Rough figures, taken from calculations and perturbed at random.

Here the substitutional impurity energy in the fifth atomic plane of silicon, referenced to the principal interfacial site for substitutional Sb on Ge or Si sites at the Si0.5Ge0.5/Si(110) interface (at a coverage of 1.19 × 10¹⁴ atoms cm⁻²) (remark: the alloy is an ordered stand-in) is given by approximate r2SCAN as about 0.0 eV.
The energy at the Si site in the second atomic layer of Si0.75Ge0.25 relative to the main interface site that approximate HSE06 assigns to Tl_Ge or Tl_Si at the interface between Si and the Si0.75Ge0.25(001) substrate (at a coverage of 1.66 × 10¹⁴ atoms cm⁻²) (remark: the alloy is an ordered stand-in) is 0.01 eV.
For interstitial F at the In0.25Ga0.75As/GaAs(001) interface (at a coverage of 1.56 × 10¹⁴ atoms cm⁻²), the ΔE (main interface site → interfacial interstitial site) at the approximate HSE06 level of theory is about 0.03 eV.
In approximate r2SCAN, the ΔE (replacing N in GaN atomic layer 6, with respect to the main interface site) associated with substitutional As on the N site at the In0.25Ga0.75N/GaN(0001) interface (at a coverage of 2.85 × 10¹⁴ atoms cm⁻²) is about 0.5 eV.
